Surrogate-model predictions

Q: What does ML-predicted DFT-HSE06 give for Ru migration by the interstitial mechanism in Ge (space group Fd-3m) (diamond-cubic, charge +1)?
A: The migration barrier is 0.63 eV.

Q: What does ML-predicted DFT-HSE06 give for interstitial Fe next to interstitial Fe in diamond cubic Si (space group Fd-3m) (remark: shallow levels aren't counted)?
A: The E(+2/+1) - E_VBM is 0.39 eV.

Q: What does estimated DFT-HSE06 give for a vacancy on the oxygen sublattice neighboring substitutional arsenic on the titanium site (V_O–As_Ti) in anatase TiO2 (space group I4_1/amd, No. 141) (remark: shallow levels aren't counted)?
A: The E(+3/+1) - E_VBM is 3.01 eV.

Task: estimate the surrogate DFT-r2SCAN result for Ga_i migration in garnet Y3Al5O12 (space group Ia-3d, No. 230) (charge state +1).
Answer: migration barrier 0.7 eV

Task: estimate the surrogate DFT-HSE06 result for oxygen-vacancy-assisted migration of oxygen-site arsenic in bixbyite Sc2O3 (space group Ia-3, No. 206) (charge state -1).
Answer: migration barrier 3.36 eV

Task: estimate the surrogate DFT-HSE06 result for substitutional sulfur on the oxygen site neighboring substitutional molybdenum on the gallium site (S_O–Mo_Ga) in monoclinic Ga2O3.
Answer: binding energy of the complex (neutral defects, isolated defects minus complex) 0.06 eV

Q: What does ML-estimated DFT-HSE06 give for B on C's site next to interstitial vanadium (V, which isn't a vacancy) in 4H-SiC (space group P63mc) (remark: shallow levels aren't counted)?
A: The E(0/−1) - E_VBM is 3.07 eV.

Task: estimate the ML-estimated DFT-HSE06 result for substitutional cadmium on the aluminum site neighboring substitutional boron on the aluminum site (Cd_Al–B_Al) in wurtzite AlN.
Answer: binding energy of the complex (B_Al^0 + Cd_Al^0 -> (B_Al–Cd_Al)^0, isolated defects minus complex) 0.63 eV

Q: What does surrogate DFT-HSE06 give for substitutional lithium on the aluminum site neighboring substitutional lithium on the aluminum site (Li_Al–Li_Al) in α-Al2O3 (space group R-3c, No. 167) (remark: shallow levels aren't counted)?
A: The E(−3/−4) - E_VBM is 3.07 eV.

Q: What does ML-DFT-HSE06 give for substitutional gallium on the silicon site neighboring substitutional carbon on the oxygen site (Ga_Si–C_O) in hafnon (HfSiO4) (remark: shallow levels aren't counted)?
A: The E(+3/+1) - E_VBM is 3.01 eV.

Q: What does ML-DFT-HSE06 give for Ga on P's site next to interstitial Cu in zinc-blende InP (space group F-43m)?
A: The binding energy of the complex (Ga_P^-1 + Cu_i^+1 -> (Ga_P–Cu_i)^0, isolated defects minus complex) is 0.65 eV.

Q: What does ML-predicted DFT-HSE06 give for a substitutional Ag impurity at the Be site neighboring a substitutional In impurity at the Be site in alpha-beryllium oxide (remark: shallow levels aren't counted)?
A: The E(+1/0) - E_VBM is 2.07 eV.

Q: What does ML-estimated DFT-HSE06 give for Mo on Si's site next to P on Si's site in Si2N2O (space group Cmc21)?
A: The binding energy of the complex (Mo_Si^0 + P_Si^-1 -> (Mo_Si–P_Si)^-1, isolated defects minus complex) is 0.95 eV.

Q: What does surrogate DFT-HSE06 give for substitutional phosphorus on the indium site neighboring substitutional phosphorus on the indium site (P_In–P_In) in InGaZnO4 (space group P2/m, No. 10) (an ordered alloy)?
A: The binding energy of the complex (neutral defects, isolated defects minus complex) is 0.82 eV.

Q: What does ML-estimated DFT-r2SCAN give for Fe migration by the interstitial mechanism in HfO2 (space group Pca21) (polar orthorhombic, charge +1)?
A: The migration barrier is 2.21 eV.

Q: What does estimated DFT-HSE06 give for substitutional selenium on the arsenic site neighboring substitutional lutetium on the gallium site (Se_As–Lu_Ga) in CuAu-I ordered InGaAs2 (space group P-4m2, No. 115) (an ordered alloy)?
A: The binding energy of the complex (p-type limit, E_F = E_v, isolated defects minus complex) is 0.16 eV.